Predictions of a model fitted to DFT for possibly hypothetical materials.

According to ML-r2SCAN+rVV10, FeAs₂(001) deposited on BAs(110) has a shortest distance across of 2.0 Å.

According to ML-r2SCAN+rVV10, LaZn(110) deposited on RuAl(110), fit 2 has a shortest distance across of 2.5 Å.

At the ML-r2SCAN+rVV10 level, P63/mmc PtSb(10-10) on Fd-3m Si(111), fit 2 shows a shortest distance across of 2.4 Å.

According to ML-r2SCAN+rVV10, Fm-3m Al(110) on Fm-3m CaO(100), fit 2 has a shortest distance across of 1.9 Å.

According to ML-r2SCAN+rVV10, Sr₂Nb₂O₇(010) deposited on Ba₂SnO₄(001) has a shortest distance across of 2.6 Å.

At the ML-r2SCAN+rVV10 level, BeSe(110) deposited on NiSi(111), fit 4 shows a shortest distance across of 2.1 Å.

According to ML-r2SCAN+rVV10, P-3m1 Mg3Sb2(0001) on Pm-3m CsPbF3(100), fit 2 has a shortest distance across of 2.0 Å.

At the ML-r2SCAN+rVV10 level, Pnma Co2Si(001) on R-3 BaSnF6(01-12) shows a shortest distance across of 1.9 Å.

At the ML-r2SCAN+rVV10 level, I4/mcm Ta5Ge3(101) on I-42d CuPN2(101) shows a shortest distance across of 2.0 Å.

According to ML-r2SCAN+rVV10, Ti(0001) deposited on CdAs₂O₆(101̄0), fit 3 has a shortest distance across of 1.9 Å.

At the ML-r2SCAN+rVV10 level, Pt(111) deposited on Cu₂GeS₃(010) shows a shortest distance across of 2.3 Å.

At the ML-r2SCAN+rVV10 level, SrF₂(111) deposited on Si(111) shows a shortest distance across of 1.8 Å.

According to ML-r2SCAN+rVV10, F-43m YNiSb(110) on P42/ncm AuI(001) has a shortest distance across of 2.6 Å.

At the ML-r2SCAN+rVV10 level, NiSb(101̄1) deposited on AgScO₂(112̄0) shows a shortest distance across of 1.9 Å.

At the ML-r2SCAN+rVV10 level, Tc(0001) deposited on Ag₂SeO₄(011) shows a shortest distance across of 2.1 Å.

At the ML-r2SCAN+rVV10 level, TmTl(100) deposited on NiF₂(110) shows a shortest distance across of 2.1 Å.

At the ML-r2SCAN+rVV10 level, TaRu(101) deposited on Au(111) shows a shortest distance across of 2.7 Å.

According to ML-r2SCAN+rVV10, TiSi₂(111) [Fddd] deposited on RbCl(100) has a shortest distance across of 2.6 Å.

According to ML-r2SCAN+rVV10, Pt(100) deposited on AlB₂(0001) has a shortest distance across of 2.2 Å.

According to ML-r2SCAN+rVV10, P-3m1 Ta2C(01-11) on P31c Ge3N4(10-10) has a shortest distance across of 2.0 Å.

At the ML-r2SCAN+rVV10 level, MgAl₂C₂(0001) deposited on SrAu₂O₄(100) shows a shortest distance across of 1.7 Å.

At the ML-r2SCAN+rVV10 level, Fm-3m LaBi(100) on Pm-3m CsHgF3(110), fit 4 shows a shortest distance across of 2.2 Å.

At the ML-r2SCAN+rVV10 level, Rb₂Te(111) deposited on tetragonal BaTiO₃(110) shows a shortest distance across of 2.7 Å.

At the ML-r2SCAN+rVV10 level, Pd₄Se(001) deposited on NbAs₂(201̄) shows a shortest distance across of 2.3 Å.